Machine-learning estimates for real and hypothetical materials (not calculations):

When tetragonal Ba4Mg3 [I4/mmm] is calculated with ML-r2SCAN, the reflectance (633 nm) is 56 %.
We ran ML-r2SCAN on tetragonal La3MgZn2 [P4/mmm] and found that its unscreened plasma energy of free electrons is 3.4 eV.
We ran ML-r2SCAN on tetragonal AuCNiY2 [P4/mmm] and found that its states at Fermi level with spin-orbit coupling is 0.62 per eV per atom.
When the (11-1) surface of CaZnP2O7 [P-1] (from the bulk band edges) is calculated with ML-HSE06, the electron affinity is 2.4 eV.
We ran ML-r2SCAN on amorphous Cu56Y44 (remark: a learned potential made the glass) and found that its mean bond length is 3.05 Å.
When monoclinic AsCs2NaO4 [C2/m] is calculated with ML-r²SCAN+rVV10 shifted to the HSE06 gap, the birefringence at long wavelengths is 0.016.
We ran ML-r²SCAN+rVV10 on monoclinic As2BiSe3Y6 [C2/m] and found that its lowest plasma frequency is 3.2 eV.
When triclinic Ag2AlS4Te [P1] is calculated with ML-r²SCAN+rVV10, the universal anisotropy index is 2.7.